Machine-learning estimates, not calculations

formula, method, remark, work of separation [J/m²]
Pd(100) (Fm-3m)/AuSn(0001) (P6_3/mmc), estimated r2SCAN+rVV10, -, 3.12
Ca(001) on LaScO3(100) (orthorhombic perovskite structure), estimated r2SCAN+rVV10, this method failed a lab check: a work of adhesion's change between two substrates, 1.06
Im-3m Mo(100) on P3121 IrGe4(0001), estimated r2SCAN+rVV10, -, 4.15
P-421m BaS3(101) on R-3m TlErS2(0001), estimated r2SCAN+rVV10, -, 0.4
CaTe(100) (Fm-3m)/GaBO3(10-14) (R-3c), estimated r2SCAN+rVV10, -, 0.73
Cu3Au(111) (Pm-3m)/La10Si8O3(10-10) (P6/mmm), estimated r2SCAN+rVV10, -, 2.37
TiRu(100) (Pm-3m)/RbCaF3(110) (Pm-3m), estimated r2SCAN+rVV10, this method failed a lab check: work of separation, 1.01
Ir(100) (Fm-3m)/FeGa3(001) (P4_2/mnm), estimated r2SCAN+rVV10, this method failed a lab check: work of separation, 4.51
TaB(111) (Cmcm)/Ti3B4(001) (Immm), estimated r2SCAN+rVV10, -, 3.68
Li3P(0001) (P6_3/mmc)/SrZn2P2(0001) (P-3m1), estimated r2SCAN+rVV10, -, 1.52
I-4 Cu2ZnSnS4(001) on Pnma NaMgF3(101), estimated r2SCAN+rVV10, -, 0.76
ZrSi2(010) (Cmcm)/CuBS2(101) (I-42d), estimated r2SCAN+rVV10, this method failed a lab check: work of separation, 2.49
P63/mmc Pm(0001) on Fm-3m Al(111), estimated r2SCAN+rVV10, -, 2.45
YSb(100) (Fm-3m)/MnO(100) (Fm-3m), estimated r2SCAN+rVV10, this method failed a lab check: work of separation, 1.14
Fm-3m TiC(100) on Fd-3m Pd13Te3(100), estimated r2SCAN+rVV10, -, 2.12
TaNi3(001) (Pmmn)/ZrH2(101) (I4/mmm), estimated r2SCAN+rVV10, -, 3.14
I4/mmm Pt2Si(100) on P4/nmm CuMnAs(001), estimated r2SCAN+rVV10, -, 3.32
Pnma Fe3C(010) on Pm-3m TbHg(111), estimated r2SCAN+rVV10, -, 3.2
LaRu2(100) (Fd-3m)/YPt2(100) (Fd-3m), estimated r2SCAN+rVV10, -, 4.13
Au(111) (Fm-3m)/ZnCl2(010) (Pna2_1), estimated r2SCAN+rVV10, this method failed a lab check: work of separation, 0.5
Pd(001) on NiSi2(111) (fluorite structure), estimated r2SCAN+rVV10, "this method has passed no lab check, and failed one on pairs that react", 4.2
NaHF2(11-20) (R-3m)/HfO2(010) (Pbca), estimated r2SCAN+rVV10, -, 1.46
Fm-3m Ir(111) on P4/mbm Nb3Si2(110), estimated r2SCAN+rVV10, -, 5.66
Os(0001) on TiO2(001) (anatase structure), estimated r2SCAN+rVV10, this method failed a lab check: a work of adhesion's change between two substrates, 1.55
Ba(110) on SrVO3(110) (cubic perovskite structure), estimated r2SCAN+rVV10, "this method has passed no lab check, and failed one on pairs that react", 1.47
Cu6Sn5(001) (C2/c)/RbF(100) (Fm-3m), estimated r2SCAN+rVV10, this method failed a lab check: work of separation, 0.37
HfTe2(0001) (P-3m1)/KDyS2(0001) (R-3m), estimated r2SCAN+rVV10, this method failed a lab check: work of separation, 0.28
Ni3P(100) (I-4)/Pd(111) (Fm-3m), estimated r2SCAN+rVV10, -, 3.49
MgPd(100) (Pm-3m)/WC(10-10) (P-6m2), estimated r2SCAN+rVV10, -, 3.23
Co(100) (Fm-3m)/YbIn(110) (Pm-3m), estimated r2SCAN+rVV10, -, 2.58
Ta5N6(0001) (P6_3/mcm)/SrMg2As2(0001) (P-3m1), estimated r2SCAN+rVV10, this method failed a lab check: work of separation, 2.22
Na(111) (Im-3m)/PrMg2(111) (Fd-3m), estimated r2SCAN+rVV10, -, 0.93